{"formula": "Co(0001) on BaF2(111) (fluorite structure)", "xc": "ML-r2SCAN+rVV10", "remark": "this method failed a lab check", "work of adhesion (limited to the metal's work of cohesion) [J/m²]": 0.55}